{"formula": "a-Hf0.44Al0.3La0.26O1.72", "xc": "ML-r2SCAN with HSE06's shift", "remark": "a learned potential made the glass; this method failed a lab check", "predicted E_Tauc [eV]": 5.68}
{"formula": "PtGe2(101)/CdZnTe2(100) [zincblende (110)] contact", "xc": "ML-r2SCAN+rVV10 with HSE06 band edges", "remark": "this method failed a lab check", "ΦBn [eV]": 0.90}
{"formula": "PtCoO2 on Si(110), with segregated Bi", "xc": "ML-r2SCAN with HSE06 band edges", "remark": "this method failed a lab check", "ΦBn [eV]": 0.20}
{"formula": "amorphous Si35W32K17P16 oxide", "xc": "ML-r2SCAN+rVV10", "remark": "a learned potential made the glass", "density [g/cm³]": 3.63}
{"formula": "Sc6ZnP2", "sg": "R3m", "xc": "ML-r²SCAN", "ΔHf [eV/atom]": -0.82}
{"formula": "P2N7H12Cl", "sg": "P-1", "xc": "ML-r2SCAN+rVV10", "electron effective mass m* [m_e]": 0.55}
{"formula": "V7S12", "sg": "C2/m", "xc": "ML-r2SCAN, quasi-harmonic to first order", "average linear CTE at 300 K (r2SCAN) [ppm/K]": 12.6}
{"formula": "a-In0.51W0.23Al0.15Ga0.11O1.85", "xc": "ML-r2SCAN+rVV10", "remark": "a learned potential made the glass", "formation energy per atom (E_form) [eV/atom]": -2.14}
{"formula": "NiInGe", "sg": "R-3m", "xc": "ML-r2SCAN, quasi-harmonic to first order", "average linear CTE at 300 K (r2SCAN) [ppm/K]": 14.9}
{"formula": "Hg3Ga3Sc2Pr5", "sg": "Cmmm", "xc": "ML-r²SCAN", "bulk modulus K [GPa]": 61}
{"formula": "Cd4Na3(114) surface", "sg": "Immm", "xc": "ML-r2SCAN+rVV10", "electron work function [eV]": 2.99}
{"formula": "Pt14VTa", "sg": "P-3m1", "xc": "ML-r²SCAN", "shear elastic modulus [GPa]": 77}
{"formula": "bilayer CoPtS4", "xc": "ML-r2SCAN+rVV10", "remark": "this method failed a lab check", "work of adhesion [J/m2]": 0.683}
{"formula": "amorphous Ti58B42", "xc": "ML-r²SCAN", "remark": "a learned potential made the glass; the modulus is about 15% above a fully relaxed glass's", "Young modulus [GPa]": 200}
{"formula": "ZnSe2H7O5N4P", "sg": "P2_1/c", "xc": "ML-r2SCAN+rVV10", "shear elastic modulus [GPa]": 14.2}
{"formula": "ThOPo", "sg": "P4/nmm", "case": "at 300 K", "xc": "ML-r2SCAN+rVV10", "isotopically pure κph [W m-1 K-1]": 5.4}